{"compound": "AlF", "space_group": "P1", "system": "(01-1) surface plane", "method": "ML-r²SCAN", "surface energy per unit area [J/m2]": 0.34}
{"compound": "Fm-3m YH2(111) on R3m Sb2TeSe2(0001)", "method": "ML-r2SCAN+rVV10", "remark": "this method failed a lab check", "work of separation (WoS) [J/m2]": 0.92}
{"compound": "Ir", "space_group": "Fm-3m", "system": "dilute Ba impurity", "method": "ML-r²SCAN", "impurity solution energy relative to its pure element [eV]": 5.51}
{"compound": "ScFe6Si6", "space_group": "P6/mmm", "system": "(10-11) surface", "method": "ML-r²SCAN", "surface energy per unit area [J/m2]": 1.98}
{"compound": "In2NiO4Sc2", "space_group": "R3m", "system": "(21-31) surface plane", "method": "an ML model of the study of adsorption in HSE06 (starting from r2SCAN's structures)", "OH adsorption energy (HSE06) [eV]": -0.67}
{"compound": "amorphous lanthanum zirconium oxynitride (La0.66Zr0.34O0.668N0.668)", "method": "ML-r2SCAN+rVV10", "remark": "a learned potential made the glass", "formation energy E_f [eV atom⁻¹]": -2.59}
{"compound": "Pb(001) on CaF2(110)", "method": "ML-r2SCAN+rVV10", "remark": "this method failed a lab check", "interfacial cleavage energy [J/m2]": 0.30}
{"compound": "AsIn2Se", "space_group": "P-3m1", "system": "neutral vacancy on the Se sublattice (V_Se), Se-rich", "method": "ML-r2SCAN+rVV10", "formation energy [eV]": 2.75}
{"compound": "amorphous Sb28Ga22Te50", "method": "ML-r2SCAN+rVV10", "remark": "a learned potential made the glass", "formation energy E_f [eV atom⁻¹]": -0.13}
{"compound": "BeBi2Sr", "space_group": "R3m", "method": "ML-r2SCAN+rVV10", "estimated energy gap [eV]": 0.00}
{"compound": "PdPt4Rh4Zn", "space_group": "P3m1", "system": "(0001) surface plane", "method": "ML-RPBE", "DFT-RPBE adsorption energy E_ads of H [eV]": -0.23}
{"compound": "Ba4Sn3O10", "space_group": "I4/mmm", "system": "interstitial Cu", "method": "ML-r2SCAN with HSE06 band edges", "remark": "further charges may be stable", "trap level E_t − E_v (0/+1) [eV]": 3.08}
{"compound": "AuCo5S8", "space_group": "F-43m", "system": "neutral vacancy on the S sublattice (V_S), S-rich", "method": "ML-r2SCAN+rVV10", "formation energy [eV]": 2.11}
{"compound": "Hf2Ni/Si(110) metal-semiconductor junction, with segregated Ga", "method": "ML-r²SCAN", "interfacial energy γ [J/m2]": -0.03}
{"compound": "N3O15Pd5V2", "space_group": "Pm-3m", "method": "ML-PBEsol", "electrical resistivity at 300 K [μΩ·cm]": 58}
{"compound": "Rh", "system": "dilute Cu impurity", "method": "ML-r²SCAN", "impurity solution energy relative to its pure element [eV]": 0.30}
{"compound": "Sr3Bi2O9", "space_group": "R-3c", "method": "ML-r²SCAN", "remark": "without LO-TO splitting", "top zone-centre optical mode [cm-1]": 702}
{"compound": "CuGaPdSc", "space_group": "F-43m", "system": "(110) surface plane", "method": "ML-r²SCAN", "WF [eV]": 3.85}
{"compound": "Mo(111)–1L WSSe (Se side down) interface", "method": "ML-r2SCAN+rVV10", "ideal work of separation (unrelaxed) [J/m2]": 1.18}
{"compound": "Co(0001) on BaSO4(001)", "method": "ML-r2SCAN+rVV10 with HSE06 band edges", "electron barrier height [eV]": 4.04}
{"compound": "C8H3F3N2O2", "space_group": "P-1", "method": "ML-r2SCAN+rVV10", "m_h* [m_0]": 6.2}
{"compound": "Ba6CaPt2", "space_group": "P1", "method": "ML-r2SCAN+rVV10", "free-carrier plasma frequency [eV]": 1.41}
{"compound": "interface of Ge with Ge0.40625Si0.59375 (substrate: Si0.75Sn0.25(001))", "method": "ML-HSE06+SOC", "remark": "this method failed a lab check", "barrier height for holes going from Ge to Si0.59375Ge0.40625 [eV]": 0.35}
{"compound": "Ni", "space_group": "Fm-3m", "system": "dilute Ru solute", "method": "ML-r²SCAN", "impurity solution energy relative to its pure element [eV]": 0.54}